glassy Te0.81Ge0.1Ta0.09 by ML-r2SCAN+rVV10 (remark: a learned potential made the glass) => elastic modulus (E) 21 GPa
alpha-hafnium nitride iodide by ML-r2SCAN+rVV10 (remark: without LO-TO splitting) => highest phonon wavenumber at q = 0 (without LO–TO splitting) 640 1/cm